Machine-learning estimates, not calculations

{"formula": "cubic GaP", "case": "(Na_Ga–V_Ga) defect complex", "xc": "ML-estimated HSE06", "remark": "shallow levels aren't counted", "transition level above valence band (-3/-4) [eV]": 1.56}
{"formula": "ordered Hf0.5Zr0.5O2", "sg": "Pc", "case": "(C_i–N_i) defect complex, long-range-ordered alloy", "xc": "surrogate HSE06", "binding energy (positive if they attract) (C_i(+4) + N_i(+3) → C_i–N_i(+7)) [eV]": -1.06}
{"formula": "wurtzite AlN", "sg": "P6_3mc", "case": "(Zr_Al–Na_i) defect complex", "xc": "ML-predicted HSE06", "binding energy (positive if they attract) (Zr_Al(-1) + Na_i(+1) → Zr_Al–Na_i(0)) [eV]": 1.17}
{"formula": "cubic Y2O3", "sg": "Ia-3", "case": "C on O's site next to N on O's site", "xc": "ML-predicted HSE06", "binding energy (positive if they attract) (between neutral defects) [eV]": 2.51}
{"formula": "quartz (SiO2)", "sg": "P3_221", "case": "(Ga_O–Ge_Si) defect complex", "xc": "estimated HSE06", "remark": "shallow levels aren't counted", "transition level below conduction band (+3/+2) [eV]": 6.27}
{"formula": "monoclinic ZrO2", "sg": "P21/c", "case": "W on Zr's site next to Y on Zr's site", "xc": "ML-predicted HSE06", "binding energy (positive if they attract) (W_Zr(+1) + Y_Zr(-1) → W_Zr–Y_Zr(0)) [eV]": 0.34}
{"formula": "beta-Si3N4", "case": "(B_Si–Sb_Si) defect complex", "xc": "ML-HSE06", "remark": "shallow levels aren't counted", "transition level above valence band (0/-2) [eV]": 4.02}
{"formula": "4H-SiC", "case": "(Mg_C–N_i) defect complex", "xc": "surrogate HSE06", "binding energy (positive if they attract) (Mg_C(+2) + N_i(+1) → Mg_C–N_i(+3)) [eV]": 1.63}
{"formula": "2H-WSe2", "case": "(Mo_W–Si_Se) defect complex", "xc": "ML-predicted HSE06", "binding energy (positive if they attract) (Mo_W(0) + Si_Se(-2) → Mo_W–Si_Se(-2)) [eV]": -0.16}
{"formula": "wurtzite GaN", "sg": "P6_3mc", "case": "(Sc_Ga–Ta_Ga) defect complex", "xc": "ML-predicted HSE06", "binding energy (positive if they attract) (Sc_Ga(0) + Ta_Ga(+1) → Sc_Ga–Ta_Ga(+1)) [eV]": 0.27}
{"formula": "CuAu-I ordered InGaAs2", "sg": "P-4m2", "case": "Be on Ga's site next to Nb on Ga's site, an ordered alloy", "xc": "ML-predicted HSE06", "binding energy (positive if they attract) (Be_Ga(-1) + Nb_Ga(+2) → Be_Ga–Nb_Ga(+1)) [eV]": 0.51}
{"formula": "cubic InP", "sg": "F-43m", "case": "(As_In–Li_i) defect complex", "xc": "ML-predicted HSE06", "binding energy (positive if they attract) (As_In(+2) + Li_i(+1) → As_In–Li_i(+3)) [eV]": -0.63}
{"formula": "diamond cubic Si", "case": "(Bi_Si–Cu_i) defect complex", "xc": "ML-HSE06", "binding energy (positive if they attract) (between neutral defects) [eV]": 0.31}
{"formula": "antiferrodistortive SrTiO3", "case": "(O_Ti–Ni_i) defect complex", "xc": "surrogate HSE06", "remark": "shallow levels aren't counted", "transition level above valence band (+3/+2) [eV]": 0.97}
{"formula": "rhombohedral perovskite LaAlO3", "case": "(Ca_Al–Ti_La) defect complex", "xc": "estimated HSE06", "binding energy (positive if they attract) (Ca_Al(-1) + Ti_La(0) → Ca_Al–Ti_La(-1)) [eV]": 0.49}
{"formula": "polar orthorhombic HfO2", "sg": "Pca2_1", "case": "(Ag_Hf–Cu_i) defect complex", "xc": "ML-HSE06", "binding energy (positive if they attract) (Ag_Hf(-1) + Cu_i(+2) → Ag_Hf–Cu_i(+1)) [eV]": 1.12}